Machine-learning estimates, not calculations

P63/mmc Co(0001) on Pnma Ni2Ge(101) by ML-predicted r2SCAN+rVV10 => ideal work of separation 3.68 J/m²
body-centered tetragonal In(101)/hexagonal WB2(10-12) interface by ML-predicted r2SCAN+rVV10 => ideal work of separation 2.07 J/m²
hexagonal WC(10-11)/hexagonal Co(0001) interface by ML-predicted r2SCAN+rVV10 => ideal work of separation 4.61 J/m²
chalcopyrite-type CuPN2(100)/cubic K2Pt(111) interface by ML-predicted r2SCAN+rVV10 => ideal work of separation 1.74 J/m²
tetragonal Ir3Si(101)/orthorhombic GdAlO3(110) interface by ML-predicted r2SCAN+rVV10 (remark: this method failed a lab check: work of separation) => ideal work of separation 1.73 J/m²
bcc W(110)/trigonal BaMg2Bi2(10-11) interface by ML-predicted r2SCAN+rVV10 (remark: this method failed a lab check: work of separation) => ideal work of separation 1.6 J/m²
trigonal MgCl2(0001)/cubic LiCl(100) interface by ML-predicted r2SCAN+rVV10 => ideal work of separation 0.17 J/m²
P63/mmc Cr2AlC(0001) on Fm-3m Co2FeAl(100) by ML-predicted r2SCAN+rVV10 => ideal work of separation 5.16 J/m²
P6/mmm MgB2(10-11) on P63/mcm Ta5N6(0001) by ML-predicted r2SCAN+rVV10 => ideal work of separation 2.73 J/m²
Fm-3m SrS(100) on P42/mnm MgTa2O6(100) by ML-predicted r2SCAN+rVV10 => ideal work of separation 0.54 J/m²
Cmcm Zr3AlN(021) on Pnna GeAsSe(001) by ML-predicted r2SCAN+rVV10 (remark: this method failed a lab check: work of separation) => ideal work of separation 2.14 J/m²
P6/mmm AlB2(10-11) on P21/m TiS3(001) by ML-predicted r2SCAN+rVV10 (remark: this method failed a lab check: work of separation) => ideal work of separation 0.9 J/m²